Machine-learning estimates

When Mo2B on AlN(10-10) is calculated with ML-DFT (r2SCAN), the interface energy is 2.94 J m⁻². We ran ML-DFT (r2SCAN) on the α-Ga2O3(0001)–Mo3Si interface and found that its interface energy is 0.66 J m⁻². When the AlGaN2(10-10)–Re2P interface is calculated with ML-DFT (r2SCAN), the interface energy is 2.09 J m⁻². We ran ML-DFT (r2SCAN) on the AlGaN2(000-1)–Ti5Sn3 interface and found that its interface energy is -0.16 J m⁻². When the AlGaN2(10-10)–CoP interface is calculated with ML-DFT (r2SCAN), the interface energy is 1.90 J m⁻². We ran ML-DFT (r2SCAN) on the GaN(10-10)–V3Rh interface and found that its interface energy is 1.69 J m⁻². We ran ML-DFT (r2SCAN) on the BeTe(001)–ZrOs2 interface and found that its interface energy is 0.88 J m⁻². When the β-Ga2O3(-201)–CuAl2 interface is calculated with ML-DFT (r2SCAN), the interface energy is -3.31 J m⁻². We ran ML-DFT (r2SCAN) on the CdS(10-10)–V2Ga5 interface and found that its interface energy is 0.93 J m⁻². When the 3C-SiC(110)–MgCu2 interface is calculated with ML-DFT (r2SCAN), the interface energy is 2.16 J m⁻². When the Si(111)–Mg2La interface is calculated with ML-DFT (r2SCAN), the interface energy is -0.18 J m⁻². We ran ML-DFT (r2SCAN) on the Si(111)–CoSn2 interface and found that its interface energy is 0.54 J m⁻².